Neural-network predictions for possibly hypothetical materials:

Within ML-HSE06 with spin–orbit coupling, Al0.5625Ga0.4375As0.4375P0.5625/AlAs0.5625Sb0.4375 on GaSb(001) (remark: this method failed a lab check) is found to have an Ev(Al0.5625Ga0.4375As0.4375P0.5625) - Ev(AlAs0.5625Sb0.4375) of -0.05 eV.
Within ML-HSE06 with spin–orbit coupling, the In0.1875Ga0.8125Sb–In0.625Al0.375As0.25P0.75 heterointerface (substrate: GaSb(001)) (remark: this method failed a lab check) is found to have an Ev(In0.1875Ga0.8125Sb) - Ev(In0.625Al0.375As0.25P0.75) of 0.87 eV.
Within ML-HSE06 with spin–orbit coupling, the GaAs0.9375P0.0625–In0.875Al0.125P heterointerface (substrate: AlP0.625Sb0.375(001)) (remark: this method failed a lab check) is found to have an Ev(GaAs0.9375P0.0625) - Ev(In0.875Al0.125P) of 0.49 eV.
Within ML-HSE06 with spin–orbit coupling, the In0.4375Al0.25Ga0.3125As0.4375Sb0.5625–In0.5Al0.5As heterointerface (substrate: GaAs(001)) (remark: this method failed a lab check) is found to have an Ev(In0.4375Al0.25Ga0.3125As0.4375Sb0.5625) - Ev(In0.5Al0.5As) of 0.90 eV.
Within ML-HSE06 with spin–orbit coupling, Al0.9375Ga0.0625Sb/In0.6875Al0.3125As on InP(001) (remark: this method failed a lab check) is found to have an Ev(Al0.9375Ga0.0625Sb) - Ev(In0.6875Al0.3125As) of 0.62 eV.
Within ML-HSE06 with spin–orbit coupling, GaSb/In0.5Al0.5As0.4375Sb0.5625 on InP(110) (remark: this method failed a lab check) is found to have an Ev(GaSb) - Ev(In0.5Al0.5As0.4375Sb0.5625) of 0.47 eV.
the Zn0.1875Cd0.8125S–Ge heterointerface (substrate: In0.25Ga0.75P(110)) was studied in ML-HSE06 with spin–orbit coupling (remark: this method failed a lab check), where its Ev(Zn0.1875Cd0.8125S) - Ev(Ge) equals -1.96 eV.
Within ML-HSE06 with spin–orbit coupling, In0.4375Ga0.5625As/Al0.3125Ga0.6875As on InP(110) (remark: this method failed a lab check) is found to have an Ev(In0.4375Ga0.5625As) - Ev(Al0.3125Ga0.6875As) of 0.05 eV.
Within ML-HSE06 with spin–orbit coupling, In0.1875Al0.5625Ga0.25As0.9375Sb0.0625/Ga0.9375Al0.0625As0.1875P0.8125 on Ge(110) (remark: this method failed a lab check) is found to have an Ev(In0.1875Al0.5625Ga0.25As0.9375Sb0.0625) - Ev(Ga0.9375Al0.0625As0.1875P0.8125) of 0.23 eV.
the GaAs0.5Sb0.5–ZnSe0.375Te0.625 heterointerface (substrate: GaAs(001)) was studied in ML-HSE06 with spin–orbit coupling (remark: this method failed a lab check), where its Ev(GaAs0.5Sb0.5) - Ev(ZnSe0.375Te0.625) equals 0.66 eV.
Within ML-HSE06 with spin–orbit coupling, Al0.0625Ga0.9375N/ZnO on Al0.1875Ga0.8125N(10−10) (remark: this method failed a lab check) is found to have an Ev(Al0.0625Ga0.9375N) - Ev(ZnO) of -0.13 eV.
the Al0.875Ga0.125As0.0625Sb0.9375–In0.5625Ga0.4375As heterointerface (substrate: GaSb(110)) was studied in ML-HSE06 with spin–orbit coupling (remark: this method failed a lab check), where its Ev(Al0.875Ga0.125As0.0625Sb0.9375) - Ev(In0.5625Ga0.4375As) equals 0.10 eV.
the In0.25Ga0.75As0.75Sb0.25–In0.4375Al0.5625As0.1875P0.8125 heterointerface (substrate: InP(001)) was studied in ML-HSE06 with spin–orbit coupling (remark: this method failed a lab check), where its Ev(In0.25Ga0.75As0.75Sb0.25) - Ev(In0.4375Al0.5625As0.1875P0.8125) equals 0.75 eV.
Within ML-HSE06 with spin–orbit coupling, the InAs0.3125P0.6875–In0.6875Al0.3125As heterointerface (substrate: InP(001)) (remark: this method failed a lab check) is found to have an Ev(InAs0.3125P0.6875) - Ev(In0.6875Al0.3125As) of -0.13 eV.
the AlAs0.5P0.5–Al0.125Ga0.875As0.25P0.75 heterointerface (substrate: GaAs(001)) was studied in ML-HSE06 with spin–orbit coupling (remark: this method failed a lab check), where its Ev(AlAs0.5P0.5) - Ev(Al0.125Ga0.875As0.25P0.75) equals -0.46 eV.
Within ML-HSE06 with spin–orbit coupling, the In0.9375Ga0.0625As–AlAs0.4375Sb0.5625 heterointerface (substrate: InP(001)) (remark: this method failed a lab check) is found to have an Ev(In0.9375Ga0.0625As) - Ev(AlAs0.4375Sb0.5625) of 0.08 eV.
the In0.1875Ga0.8125P–Al0.1875Ga0.8125As heterointerface (substrate: GaAs(001)) was studied in ML-HSE06 with spin–orbit coupling (remark: this method failed a lab check), where its Ev(In0.1875Ga0.8125P) - Ev(Al0.1875Ga0.8125As) equals -0.25 eV.
Within ML-HSE06 with spin–orbit coupling, Cd0.9375Mg0.0625S0.5625Te0.4375/Al0.4375Ga0.5625As0.5Sb0.5 on InP(110) (remark: this method failed a lab check) is found to have an Ev(Cd0.9375Mg0.0625S0.5625Te0.4375) - Ev(Al0.4375Ga0.5625As0.5Sb0.5) of -0.68 eV.
Within ML-HSE06 with spin–orbit coupling, the InAs–InP0.6875Sb0.3125 heterointerface (substrate: InAs0.1875P0.5Sb0.3125(001)) (remark: this method failed a lab check) is found to have an Ev(InAs) - Ev(InP0.6875Sb0.3125) of -0.13 eV.
Within ML-HSE06 with spin–orbit coupling, the In0.6875Al0.125Ga0.1875As0.1875P0.8125–In0.4375Al0.5625As heterointerface (substrate: InAs(001)) (remark: this method failed a lab check) is found to have an Ev(In0.6875Al0.125Ga0.1875As0.1875P0.8125) - Ev(In0.4375Al0.5625As) of -0.01 eV.
Within ML-HSE06 with spin–orbit coupling, the Al0.3125Ga0.6875As0.125P0.875–Al0.375Ga0.625As0.5625P0.4375 heterointerface (substrate: InAs(001)) (remark: this method failed a lab check) is found to have an Ev(Al0.3125Ga0.6875As0.125P0.875) - Ev(Al0.375Ga0.625As0.5625P0.4375) of -0.03 eV.
Within ML-HSE06 with spin–orbit coupling, In0.875Ga0.125P/Hg0.6875Mg0.3125S on InP(110) (remark: this method failed a lab check) is found to have an Ev(In0.875Ga0.125P) - Ev(Hg0.6875Mg0.3125S) of 0.55 eV.
the Zn0.75Mg0.25Se–In0.5Al0.25Ga0.25P heterointerface (substrate: GaAs0.9375Sb0.0625(001)) was studied in ML-HSE06 with spin–orbit coupling (remark: this method failed a lab check), where its Ev(Zn0.75Mg0.25Se) - Ev(In0.5Al0.25Ga0.25P) equals -0.50 eV.
Within ML-HSE06 with spin–orbit coupling, GaAs0.0625Sb0.9375/GaAs on InP(001) (remark: this method failed a lab check) is found to have an Ev(GaAs0.0625Sb0.9375) - Ev(GaAs) of 0.62 eV.
Zn0.875Cd0.125S0.625Te0.375/GaAs on In0.8125Ga0.1875P(001) was studied in ML-HSE06 with spin–orbit coupling (remark: this method failed a lab check), where its Ev(Zn0.875Cd0.125S0.625Te0.375) - Ev(GaAs) equals -0.55 eV.
the In0.75Ga0.25As0.4375P0.5625–In0.0625Ga0.9375As heterointerface (substrate: InP(001)) was studied in ML-HSE06 with spin–orbit coupling (remark: this method failed a lab check), where its Ev(In0.75Ga0.25As0.4375P0.5625) - Ev(In0.0625Ga0.9375As) equals -0.36 eV.
Within ML-HSE06 with spin–orbit coupling, the In0.1875Al0.625Ga0.1875As–In0.5Ga0.5P heterointerface (substrate: In0.5Ga0.5P(001)) (remark: this method failed a lab check) is found to have an Ev(In0.1875Al0.625Ga0.1875As) - Ev(In0.5Ga0.5P) of 0.21 eV.
the GaAs–Hg0.3125Zn0.6875Se heterointerface (substrate: InAs(001)) was studied in ML-HSE06 with spin–orbit coupling (remark: this method failed a lab check), where its Ev(GaAs) - Ev(Hg0.3125Zn0.6875Se) equals 0.63 eV.
the Zn0.875Mg0.125S0.9375Te0.0625–Al0.5625Ga0.4375P heterointerface (substrate: GaAs(001)) was studied in ML-HSE06 with spin–orbit coupling (remark: this method failed a lab check), where its Ev(Zn0.875Mg0.125S0.9375Te0.0625) - Ev(Al0.5625Ga0.4375P) equals -0.55 eV.
Within ML-HSE06 with spin–orbit coupling, the ZnTe–MgS0.3125Se0.6875 heterointerface (substrate: InP(001)) (remark: this method failed a lab check) is found to have an Ev(ZnTe) - Ev(MgS0.3125Se0.6875) of 2.05 eV.
Within ML-HSE06 with spin–orbit coupling, the Si0.1875Ge0.6875Sr0.125–Zn0.375Cd0.625S heterointerface (substrate: GaAs(001)) (remark: this method failed a lab check) is found to have an Ev(Si0.1875Ge0.6875Sr0.125) - Ev(Zn0.375Cd0.625S) of 1.81 eV.
Within ML-HSE06 with spin–orbit coupling, the Al0.1875Ga0.8125As–MgS0.625Te0.375 heterointerface (substrate: In0.0625Ga0.9375As(001)) (remark: this method failed a lab check) is found to have an Ev(Al0.1875Ga0.8125As) - Ev(MgS0.625Te0.375) of 0.73 eV.